ML-r²SCAN predicts that the (001) surface of Sr2MgPO5F (space group Cm) has a γ_surf of 0.90 J/m2.

ML-r²SCAN predicts that monoclinic SrAgSbS3 (space group No. 11) has a predicted band-gap energy of 1.23 eV.

ML-r2SCAN+rVV10 gives FrCs7Ac7ScS16 (space group R-3m) an electron effective mass of 0.67 m_e.

ML-HSE06 + SOC gives Si0.25Ge0.75/Si0.8125Ge0.1875 on Si0.5Ge0.5(001) (remark: this method failed a lab check) a conduction band discontinuity ΔEc (positive if higher in the second layer) of -0.44 eV.